{"compound": "Ag2 Cd1 Ge1 Se4", "space_group": "I-42m, No. 121", "system": "cadmium-site promethium (Pm(Cd))", "method": "ML-HSE06", "remark": "further charges may be stable; 4f levels left out", "charge-state transition level (1+/0) referenced to the VBM [eV]": 0.84}
{"compound": "AuSnSe", "space_group": "Pca21", "method": "ML-r2SCAN", "Drude plasma frequency [eV]": 3.32}
{"compound": "amorphous Hf82Te18 oxide", "method": "ML-r2SCAN with HSE06's shift", "remark": "a learned potential made the glass; this method failed a lab check", "predicted Tauc-plot optical bandgap [eV]": 4.31}
{"compound": "a-Al30.6Ba7.1Hf6.6O34.5N21.2", "method": "ML-r2SCAN with HSE06's shift", "remark": "a learned potential made the glass; this method failed a lab check", "predicted Tauc-plot optical bandgap [eV]": 4.03}